Approximate values: calculated results with some random noise added.

The metastable (5+/4+) level's depth below the conduction band minimum obtained with approximate HSE06 for N on O's site in HfSiO4 (I41/amd) (remark: N_O(+5) may not be converged; the host may rearrange around N_O(+5)) is about 6.51 eV.
Result for an Al–C defect pair (Al_Zr–C_O) in HfZrO4 (Pc, an ordered alloy), approximate HSE06 level, metastable (4+/3+) level's depth below the conduction band minimum: about 3.82 eV.
Q: What is the approximate HSE06 metastable (1+/0) level's depth below the conduction band minimum for Zn on Ga's site next to a vacancy of N in wurtzite GaN (P63mc)? A: 2.4 eV.
The short answer is that the approximate HSE06 metastable (2−/3−) level's depth below the conduction band minimum for Si on Hf's site next to interstitial O in monoclinic HfO2 (P21/c) is 0.17 eV.
